# A fitted model's guesses for materials that may not exist (not first-principles results)

Ti2BSe (Cmcm), neutral Se vacancy, Se-rich
functional: ML-r²SCAN
E_form: 3.98 eV

copper(II) selenide (CuSe) (#139)
functional: ML-PBEsol with spin–orbit coupling
ρ(300 K): 31.0 μΩ·cm

HfOs contact to AlP (110)
functional: ML-r²SCAN with HSE06 band edges
remark: this method failed a lab check
Schottky barrier height for electrons: 0.53 eV

glassy HfBOx (Hf:B = 86:14)
functional: ML-r²SCAN
remark: a learned potential made the glass
low-frequency dielectric constant: 17.2